Properties predicted by machine learning for real and hypothetical materials.

Within ML-r2SCAN, the (001) facet of Os3Al2Ge3 (space group P-4n2) is found to have a surface energy of 2.3 J/m².
a-Zn0.78Al0.22O1.11 was studied in ML-r2SCAN+rVV10 (remark: a learned potential made the glass), where its Young's modulus equals 94 GPa.
Within ML-r2SCAN+rVV10, an Os(0001)/ζ-Fe2N-type V2C(110) stack (remark: this method failed a lab check) is found to have a work of separation of 4.9 J/m².
ErPt2 on F-terminated diamond(001) was studied in ML-r2SCAN with HSE06 band edges (remark: this method failed a lab check; 4f levels left out), where its electron barrier equals 0.6 eV.
Within ML-r2SCAN, lead niobate (space group C2/m) (at 300 K) is found to have an isotopically pure lattice thermal conductivity of 2.5 W/(m K).
the hexagonal Tb(0001)/cubic HfO2(111) interface was studied in ML-r2SCAN+rVV10 with HSE06 band edges (remark: this method failed a lab check; 4f levels left out), where its electron barrier equals 0.9 eV.
Within ML-r2SCAN, the Ir_Si + Si_Ir antisite pair in La2Ir3Si5 (space group Ibam) (charge: 0) is found to have an energy to exchange two nearby atoms of 1.4 eV.
Within ML-r2SCAN+rVV10, Li4BeHgGe2 (space group P21) is found to have a predicted band gap of 0.0 eV.
KPbBF6 (space group P-31c) was studied in ML-HSE06, where its predicted band gap equals 6.8 eV.
A neutral Li vacancy in LiAlTeSe (space group I212121) (Li-rich) was studied in ML-r2SCAN+rVV10, where its formation energy equals 3.0 eV.
Be dissolved in Ir at 650 K was studied in ML-r2SCAN, where its free energy of segregation to grain boundaries equals -0.7 eV.
A substitutional N impurity at the Te site in CsAl5Sb4Te2 (space group I-4m2) (in the growth that favours it most) was studied in ML-r2SCAN+rVV10 with HSE06 band edges (remark: further charges may be stable), where its formation energy with Fermi level in mid gap equals 2.6 eV.
Au(110)/single-layer SnS2 was studied in ML-r2SCAN+rVV10 with HSE06 band edges (remark: this method failed a lab check), where its electron barrier equals 0.2 eV.
Within ML-r2SCAN on a learned potential's paths, Nd vacancy migration in Nd3PaSiN4 (space group R3m) (path: the easiest) is found to have a migration barrier of 2.3 eV.
Within ML-r2SCAN+rVV10, amorphous Ge17Sb20As9Te54 (remark: a learned potential made the glass) is found to have a formation energy of 0.0 eV/atom.
Within ML-r2SCAN, LiZnIn3SbP3 (space group Pmm2) is found to have an electronic permittivity by r2SCAN of 11.
A substitutional Ni impurity at the Mg site in Mg2TeSe (space group Cm) was studied in ML-r2SCAN+rVV10 with HSE06 band edges (remark: further charges may be stable), where its transition level above valence band (+1/0) equals 0.3 eV.
Ca2Mn15TlRuO22 (space group Cmc21) was studied in ML-r2SCAN+U, where its predicted band gap equals 0.7 eV.
Lu2Pd3S6 (space group Im-3m) was studied in ML-r2SCAN+rVV10, where its mean lattice thermal conductivity with one isotope of each element at 300 K by the Boltzmann equation in r2SCAN equals 3.2 W/(m K).
Within ML-r2SCAN+rVV10 with HSE06 band edges, the MAX-phase V2GaC(0001)/orthorhombic Na2S5(001) interface (remark: this method failed a lab check) is found to have an electron barrier of 1.7 eV.
Within ML-HSE06 + SOC, In0.3125Al0.4375Ga0.25As0.625Sb0.375/In0.5Ga0.5As on InAs0.1875P0.8125(001) (remark: this method failed a lab check) is found to have a hole barrier from the first layer into the second of 0.2 eV.
Within an ML model of a dielectric-dependent hybrid + SOC, the interface of KNb0.5Sb0.5O3 with K0.5Na0.5SbO3 on a (001) KNbO3 substrate (remark: this method failed a lab check) is found to have a hole barrier from the first layer into the second of 0.1 eV.
amorphous Si50Al47Sc3 oxynitride with 36% N was studied in ML-r2SCAN (remark: a learned potential made the glass), where its formation energy equals -2.3 eV/atom.
Within ML-r2SCAN, Sc2Si3O3N4 (space group P-421m) is found to have an electron effective mass of 1.1 electron masses.